Estimates, from a fitted model

Columns: ML-estimated energy of formation [eV/atom]; ML-estimated compression modulus [GPa]; ML-estimated thermal conductivity [W m⁻¹ K⁻¹]; ML-estimated rigidity modulus [GPa]; ML-estimated melting point [K]
Bi4Mn5 is -0.05 35.2 3.30 19.2 970
AgErNa2I6 is -1.28 15.3 0.374 6.7 790
Zr3GePt4 is -1.07 191 6.5 64 2100
BeNa2Br2F14 is -1.76 14.7 0.96 8.8 420
P2SO6 is -1.89 21.0 3.71 13.5 530
SnFeLi2Se4 is -0.79 35.7 2.31 14.1 1000
Cu1.8S0.85Se0.15 [#166] is -0.25 85 1.05 25.2 1300
K2PbCl4 is -1.78 16.3 0.73 8.6 760
Pt6GaMgTmHo2 is -1.09 145 15.5 58 1900
Sr3O is -1.40 17.8 11.4 6.7 1200
ScCoP2Pt is -0.99 167 13.4 72 1600
K0.4Rb0.6Cl is -2.25 17.1 2.22 8.3 920
TaGa is -0.29 187 17.8 82 1800
antimony(V) fluoride (SbF5) is -2.26 14.2 2.57 14.5 370
ClGaCu2 is -0.38 53 20.6 19.0 670
SeV2O7 is -1.86 47.8 2.15 29.6 800